Machine-learning estimates, not calculations

[surrogate HSE06] β-Si3N4, substitutional Ca on the Si sublattice paired with a Na atom at an interstitial site: binding energy (positive if they attract) (between neutral defects) = 5.24 eV
[ML-HSE06] c-Si, extra C atom between lattice sites and the Cu interstitial on neighbouring sites (remark: shallow levels aren't counted): transition level for 0/-1 relative to the VBM = 0.8 eV
[ML-predicted HSE06] HfO2 [Pca21], Fe interstitial, q = 0, polar orthorhombic: migration energy = 1.45 eV
[ML-estimated HSE06] β-Ga2O3, Cu_i-Ga_i complex (remark: shallow levels aren't counted): ε(+2/0) referenced to the valence band edge = 4.09 eV
[estimated HSE06] h-BN, Be on B's site next to Se on N's site: defect-pair binding energy for Be_B(-1) + Se_N(+1) → Be_B–Se_N(0) = 1.75 eV
[estimated HSE06] zinc-blende GaAs, nearest-neighbor pair of N replacing an As atom and Ge at a Ga site: energy lowering upon pairing, Ge_Ga(+1) + N_As(0) → Ge_Ga–N_As(+1) = -0.2 eV
[ML-HSE06] monoclinic ZrO2 [P21/c], Ti at a Zr site beside Ti on the Zr site: binding energy (positive if they attract) (Ti_Zr(0) + Ti_Zr(+1) → Ti_Zr–Ti_Zr(+1)) = 0.17 eV
[ML-predicted HSE06] CuAu-I ordered InGaAs2 [P-4m2], Mg on In's site next to Ta on Ga's site, an ordered alloy: binding energy in the neutral charge state = 0.92 eV